ML-r2SCAN+rVV10 with HSE06 band edges gives tetragonal BaTiO<sub>3</sub>(110) deposited on MgSc<sub>2</sub>S<sub>4</sub>(110) a valence band discontinuity ΔE<sub>v</sub> (positive if higher in BaTiO<sub>3</sub>) of -1.2 eV.
ML-r2SCAN+rVV10 with HSE06 band edges predicts that InSe(0001) [P6<sub>3</sub>/mmc] deposited on SiS<sub>2</sub>(010), coincidence cell 3 has a valence band discontinuity ΔE<sub>v</sub> (positive if higher in InSe) of 1.3 eV.
ML-r2SCAN+rVV10 with HSE06 band edges predicts that RuAs<sub>2</sub>(101) deposited on PtP<sub>2</sub>(100) has a valence band discontinuity ΔE<sub>v</sub> (positive if higher in RuAs<sub>2</sub>) of 0.2 eV.
ML-r2SCAN+rVV10 with HSE06 band edges predicts that TiO<sub>2</sub>(101) [I4<sub>1</sub>/amd] deposited on RuSi(110) has a valence band discontinuity ΔE<sub>v</sub> (positive if higher in TiO<sub>2</sub>) of -3.1 eV.
ML-r2SCAN+rVV10 with HSE06 band edges gives P63/m LaBr3(10-11) on F-43m GaAs(110) a valence band discontinuity ΔE<sub>v</sub> (positive if higher in LaBr<sub>3</sub>) of -2.4 eV.
ML-r2SCAN+rVV10 with HSE06 band edges gives Sr<sub>3</sub>V<sub>2</sub>O<sub>8</sub>(0001) deposited on Cu<sub>2</sub>O(110) a valence band discontinuity ΔE<sub>v</sub> (positive if higher in Sr<sub>3</sub>V<sub>2</sub>O<sub>8</sub>) of -2.8 eV.
ML-r2SCAN+rVV10 with HSE06 band edges predicts that Fm-3m SnTe(111) on P-3m1 Tm2O2S(0001) (remark: 4f levels left out) has a valence band discontinuity ΔE<sub>v</sub> (positive if higher in SnTe) of 2.3 eV.
ML-r2SCAN+rVV10 with HSE06 band edges predicts that Pnma LaYO3(100) on Imma Zn2SnO4(010) [spinel (110)] has a valence band discontinuity ΔE<sub>v</sub> (positive if higher in LaYO<sub>3</sub>) of -0.3 eV.
ML-r2SCAN+rVV10 with HSE06 band edges gives F-43m ZnTe(100) on P63/mmc MoSe2(0001) a valence band discontinuity ΔE<sub>v</sub> (positive if higher in ZnTe) of 0.7 eV.
ML-r2SCAN+rVV10 with HSE06 band edges gives Pcca BiGaO3(010) on P42/mnm SnO2(100) a valence band discontinuity ΔE<sub>v</sub> (positive if higher in BiGaO<sub>3</sub>) of 2.7 eV.
ML-r2SCAN+rVV10 with HSE06 band edges gives CuGaO<sub>2</sub>(01-12) deposited on KNdS<sub>2</sub>(10-14) (remark: 4f levels left out) a valence band discontinuity ΔE<sub>v</sub> (positive if higher in CuGaO<sub>2</sub>) of 0.3 eV.
ML-r2SCAN+rVV10 with HSE06 band edges gives R-3c Ba3W2O9(11-20) on P-3m1 La2O2S(01-11) a valence band discontinuity ΔE<sub>v</sub> (positive if higher in Ba<sub>3</sub>W<sub>2</sub>O<sub>9</sub>) of -1.1 eV.
ML-r2SCAN+rVV10 with HSE06 band edges gives the orthorhombic LaCrO3 (100)/tetragonal InGaP2 (100) [zincblende (110)] heterojunction a valence band discontinuity ΔE<sub>v</sub> (positive if higher in LaCrO<sub>3</sub>) of -1.9 eV.
ML-r2SCAN+rVV10 with HSE06 band edges predicts that ZrSe<sub>3</sub>(001) deposited on SrHCl(001) has a valence band discontinuity ΔE<sub>v</sub> (positive if higher in ZrSe<sub>3</sub>) of 1.1 eV.
ML-r2SCAN+rVV10 with HSE06 band edges predicts that NaN<sub>3</sub>(01-12) deposited on Bi<sub>2</sub>O<sub>2</sub>Se(101) has a valence band discontinuity ΔE<sub>v</sub> (positive if higher in NaN<sub>3</sub>) of -1.3 eV.
ML-r2SCAN+rVV10 with HSE06 band edges predicts that SrZnO<sub>2</sub>(001) deposited on PbTi<sub>3</sub>O<sub>7</sub>(001) has a valence band discontinuity ΔE<sub>v</sub> (positive if higher in SrZnO<sub>2</sub>) of -0.5 eV.
ML-r2SCAN+rVV10 with HSE06 band edges gives R-3m CdCN2(01-12) on R-3m La2GeI2(0001), fit 2 a valence band discontinuity ΔE<sub>v</sub> (positive if higher in CdCN<sub>2</sub>) of -0.3 eV.
ML-r2SCAN+rVV10 with HSE06 band edges gives Cu<sub>2</sub>CdSnS<sub>4</sub>(103) deposited on hexagonal ZnS(0001)B [4H polytype], coincidence cell 2 a valence band discontinuity ΔE<sub>v</sub> (positive if higher in Cu<sub>2</sub>CdSnS<sub>4</sub>) of 1.0 eV.
ML-r2SCAN+rVV10 with HSE06 band edges gives YF<sub>3</sub>(111) deposited on MgB<sub>4</sub>(001) a valence band discontinuity ΔE<sub>v</sub> (positive if higher in YF<sub>3</sub>) of -6.8 eV.
ML-r2SCAN+rVV10 with HSE06 band edges predicts that Zn<sub>2</sub>V<sub>2</sub>O<sub>7</sub>(110) deposited on RbSmSe<sub>2</sub>(0001) (remark: 4f levels left out) has a valence band discontinuity ΔE<sub>v</sub> (positive if higher in Zn<sub>2</sub>V<sub>2</sub>O<sub>7</sub>) of -3.2 eV.
ML-r2SCAN+rVV10 with HSE06 band edges predicts that CuAlS<sub>2</sub>(110) deposited on KHoS<sub>2</sub>(10-14) (remark: 4f levels left out) has a valence band discontinuity ΔE<sub>v</sub> (positive if higher in CuAlS<sub>2</sub>) of 0.7 eV.
ML-r2SCAN+rVV10 with HSE06 band edges gives CaHI(001) deposited on Na<sub>4</sub>OI<sub>2</sub>(001) a valence band discontinuity ΔE<sub>v</sub> (positive if higher in CaHI) of -1.2 eV.
ML-r2SCAN+rVV10 with HSE06 band edges gives Fm-3m LiI(111) on Pnnm RuP2(101) a valence band discontinuity ΔE<sub>v</sub> (positive if higher in LiI) of -1.4 eV.
ML-r2SCAN+rVV10 with HSE06 band edges gives CdBr<sub>2</sub>(0001) [4H polytype] deposited on CdAs<sub>2</sub>O<sub>6</sub>(10-10) a valence band discontinuity ΔE<sub>v</sub> (positive if higher in CdBr<sub>2</sub>) of 2.4 eV.
ML-r2SCAN+rVV10 with HSE06 band edges gives F-43m HoNiSb(110) on Fm-3m K2PdCl6(110) (remark: 4f levels left out) a valence band discontinuity ΔE<sub>v</sub> (positive if higher in HoNiSb) of 1.9 eV.
ML-r2SCAN+rVV10 with HSE06 band edges gives Ar(110) deposited on SrO(100) a valence band discontinuity ΔE<sub>v</sub> (positive if higher in Ar) of -6.3 eV.
ML-r2SCAN+rVV10 with HSE06 band edges predicts that Ca<sub>2</sub>V<sub>2</sub>O<sub>7</sub>(101) deposited on AlInN<sub>2</sub>(010) [wurtzite (10-10)] has a valence band discontinuity ΔE<sub>v</sub> (positive if higher in Ca<sub>2</sub>V<sub>2</sub>O<sub>7</sub>) of -2.0 eV.
ML-r2SCAN+rVV10 with HSE06 band edges predicts that Li<sub>3</sub>NbO<sub>4</sub>(100) deposited on YOF(0001) has a valence band discontinuity ΔE<sub>v</sub> (positive if higher in Li<sub>3</sub>NbO<sub>4</sub>) of 0.0 eV.
ML-r2SCAN+rVV10 with HSE06 band edges gives Ca<sub>3</sub>V<sub>2</sub>O<sub>8</sub>(11-2) deposited on ZnTe(110) a valence band discontinuity ΔE<sub>v</sub> (positive if higher in Ca<sub>3</sub>V<sub>2</sub>O<sub>8</sub>) of -3.4 eV.
ML-r2SCAN+rVV10 with HSE06 band edges gives cubic HfO<sub>2</sub>(110) deposited on Ga<sub>2</sub>Se<sub>3</sub>(010) a valence band discontinuity ΔE<sub>v</sub> (positive if higher in HfO<sub>2</sub>) of -2.5 eV.
ML-r2SCAN+rVV10 with HSE06 band edges gives AlF<sub>3</sub>(01-12) deposited on SrTiO<sub>3</sub>(110) a valence band discontinuity ΔE<sub>v</sub> (positive if higher in AlF<sub>3</sub>) of -3.3 eV.
ML-r2SCAN+rVV10 with HSE06 band edges gives Fm-3m ZrO2(111) on P42/mnm MgH2(110), fit 2 a valence band discontinuity ΔE<sub>v</sub> (positive if higher in ZrO<sub>2</sub>) of -1.0 eV.